formula  functional  remark  Young's modulus [GPa]
amorphous Si/In-doped SnO₂ (10 cation % Si and 6 cation % In)  ML-r2SCAN+rVV10  a learned potential made the glass  119